(SOF3)(AlF4) (R3m) by ML-r2SCAN+rVV10 => modulus of rigidity 11.8 GPa
La2YS (P4/mmm) by ML-r²SCAN => modulus of rigidity 28.5 GPa
YMg8Cu4 (I4/mmm) by ML-r²SCAN => modulus of rigidity 30.2 GPa
BaV9As2Ru2W6 (R-3m) by ML-r²SCAN => modulus of rigidity 77 GPa
Ti2Ni2RuRhC2 (Pmmm) by ML-r²SCAN => modulus of rigidity 109 GPa
LuNi2Ge3 (P42/m) by ML-r²SCAN => modulus of rigidity 50 GPa
Ge3Np2Se3 (R-3) by ML-r²SCAN => modulus of rigidity 33.7 GPa
GaNb3N6 (P1) by ML-r²SCAN => modulus of rigidity 94 GPa